Calculated results with some random noise added

monoclinic Ga2O3, S_O substitutional defect adjacent to Mg occupying one Ga site by approximate HSE06 (remark: Mg_Ga–S_O(+5) has rearranged away from the named sites; Mg_Ga–S_O(+5) may not be converged) → thermodynamic +5/+3 level above the valence band 1.2 eV
monoclinic HfO2, C on O's site next to interstitial Cu by approximate HSE06 (remark: a level of C_O–Cu_i may be missing) → (0/-1) level measured from the valence band maximum 2.74 eV